Machine-learning estimates, not calculations

Calculations on I41/a CaWO4 (001)/Fm-3m BaF2 (111) with ML-estimated r²SCAN+rVV10 yield a separation work of 0.62 J/m^2.